Subject: Cs0.2Rb0.8ErF4 ML-estimated elastic stiffness constant C13
Hi, the value is 19.4 GPa.